Task: estimate the ML-HSE06 result for a P dopant on a Cr site in orthorhombic CrSe₃ [Ama2] (remark: further charges may be stable).
Answer: (-/0) charge transition level above the VBM 0.9 eV

Q: What does ML-HSE06 give for a F vacancy defect in monoclinic Pd₂InF₇ [P2₁/c] (remark: further charges may be stable)?
A: The (-/0) charge transition level above the VBM is 2.6 eV.

Task: estimate the ML-DD-RSH-CAM result for a Fe dopant on a Hf site in tetragonal Ba₄Hf₃O₁₀ [I4/mmm] (remark: further charges may be stable).
Answer: (-/0) charge transition level above the VBM 1.7 eV

Q: What does ML-r2SCAN+rVV10 with HSE06 band edges give for a Be dopant on a Zn site in monoclinic ZnIr₂S₅ [C2/m] (remark: further charges may be stable)?
A: The (-/0) charge transition level above the VBM is 1.2 eV.

Task: estimate the ML-r2SCAN with HSE06 band edges result for a N dopant on an O site in tetragonal LaCuOS [P4/nmm] (remark: further charges may be stable).
Answer: (-/0) charge transition level above the VBM 0.1 eV

Task: estimate the ML-HSE06 result for a Zn vacancy defect in tetragonal BaY₂ZnS₅ [I4/mcm] (remark: further charges may be stable).
Answer: (-/0) charge transition level above the VBM 0.6 eV

Q: What does ML-HSE06 give for P vacancy in Al3O3(PO4) [R3m] (remark: further charges may be stable)?
A: The (-/0) charge transition level above the VBM is 3.0 eV.

Task: estimate the ML-r2SCAN with HSE06 band edges result for In on Pt's site in PtIn6Ge2O9 [Fm-3m] (remark: further charges may be stable).
Answer: (-/0) charge transition level above the VBM 2.0 eV

Task: estimate the ML-HSE06 result for a F dopant on an O site in monoclinic Rb₂WO₄ [C2/m] (remark: further charges may be stable).
Answer: (-/0) charge transition level above the VBM 5.3 eV

Task: estimate the ML-r2SCAN with HSE06 band edges result for Mg on Pr's site in LiPrO2 [P21/c] (remark: further charges may be stable; 4f levels left out).
Answer: (-/0) charge transition level above the VBM 0.9 eV

Q: What does ML-DD-RSH-CAM give for an In antisite on the Se site in triclinic InSb₂Se [P1̄] (remark: further charges may be stable)?
A: The (-/0) charge transition level above the VBM is 0.5 eV.

Q: What does ML-r2SCAN with HSE06 band edges give for a Be dopant on an Al site in trigonal TaAl₆As₂P₃O₂₄ [P3₂21] (remark: further charges may be stable)?
A: The (-/0) charge transition level above the VBM is 1.9 eV.

Q: What does ML-r2SCAN with HSE06 band edges give for a N dopant on a Te site in zincospiroffite (Zn₂Te₃O₈) (remark: further charges may be stable)?
A: The (-/0) charge transition level above the VBM is 1.6 eV.

Q: What does ML-r2SCAN+rVV10 with HSE06 band edges give for an O dopant on a Sb site in cubic Al₄SbAs₃ [P4̄3m] (remark: further charges may be stable)?
A: The (-/0) charge transition level above the VBM is 1.2 eV.

Task: estimate the ML-r2SCAN with HSE06 band edges result for a Cu dopant on a Ti site in monoclinic Ti₃SnO₈ [P2] (remark: further charges may be stable).
Answer: (-/0) charge transition level above the VBM 1.5 eV

Task: estimate the ML-HSE06 result for Cs on Ca's site in Cs3Ca2US6 [C2/m] (remark: further charges may be stable).
Answer: (-/0) charge transition level above the VBM 0.7 eV

Task: estimate the ML-DD-RSH-CAM result for a N dopant on a Se site in monoclinic HfSe₃ [P2₁/m] (remark: further charges may be stable).
Answer: (-/0) charge transition level above the VBM 0.4 eV

Q: What does ML-r2SCAN+rVV10 with HSE06 band edges give for Cs vacancy in CsLiTe [P4/nmm] (remark: further charges may be stable)?
A: The (-/0) charge transition level above the VBM is 0.4 eV.

Q: What does ML-r2SCAN+rVV10 with HSE06 band edges give for a Zn dopant on an In site in monoclinic InAl₂Sb₃ [Cc] (remark: further charges may be stable)?
A: The (-/0) charge transition level above the VBM is 0.0 eV.

Q: What does ML-HSE06 give for a N dopant on a S site in cubic Cu₃VS₄ [P4̄3m] (remark: further charges may be stable)?
A: The (-/0) charge transition level above the VBM is 0.6 eV.

Q: What does ML-r2SCAN with HSE06 band edges give for interstitial F in SrTiF6 [R-3] (remark: further charges may be stable)?
A: The (-/0) charge transition level above the VBM is 2.7 eV.

Q: What does ML-r2SCAN with HSE06 band edges give for a Sn dopant on an As site in NASICON-type NaHf₂(AsO₄)₃ (remark: further charges may be stable)?
A: The (-/0) charge transition level above the VBM is 1.8 eV.

Task: estimate the ML-r2SCAN with HSE06 band edges result for interstitial H in Cu2MgSiSeS3 [Cm] (remark: further charges may be stable).
Answer: (-/0) charge transition level above the VBM 1.3 eV

Task: estimate the ML-HSE06 result for a Cd vacancy defect in cubic CdS [F4̄3m] (remark: further charges may be stable).
Answer: (-/0) charge transition level above the VBM 1.0 eV

Q: What does ML-HSE06 give for a C dopant on a N site in tetragonal MgGa₂SiN₄ [I4̄2m] (remark: further charges may be stable)?
A: The (-/0) charge transition level above the VBM is 2.0 eV.

Task: estimate the ML-r2SCAN with HSE06 band edges result for a N dopant on a Se site in monoclinic Al₂Se₃ [Cc] (remark: further charges may be stable).
Answer: (-/0) charge transition level above the VBM 0.5 eV

Task: estimate the ML-HSE06 result for a S vacancy defect in orthorhombic AgAlTeS [I2₁2₁2₁] (remark: further charges may be stable).
Answer: (-/0) charge transition level above the VBM 1.8 eV

Q: What does ML-HSE06 give for a Fe dopant on an Al site in monoclinic Ag₂Al₂TeSe₃ [C2] (remark: further charges may be stable)?
A: The (-/0) charge transition level above the VBM is 0.9 eV.

Task: estimate the ML-r2SCAN with HSE06 band edges result for an O interstitial in monoclinic K₂WO₄ [C2/m] (remark: further charges may be stable).
Answer: (-/0) charge transition level above the VBM 3.5 eV

Q: What does ML-r2SCAN with HSE06 band edges give for a F dopant on a Se site in cubic Ga₇As₅Se₃ [P2₁3] (remark: further charges may be stable)?
A: The (-/0) charge transition level above the VBM is 1.2 eV.

Task: estimate the ML-r2SCAN with HSE06 band edges result for N on P's site in ZnGeP2 [I-42d] (remark: further charges may be stable).
Answer: (-/0) charge transition level above the VBM 1.7 eV

Q: What does ML-r2SCAN with HSE06 band edges give for a Se antisite on the S site in trigonal Y₂Se₂S [P3̄m1] (remark: further charges may be stable)?
A: The (-/0) charge transition level above the VBM is 2.6 eV.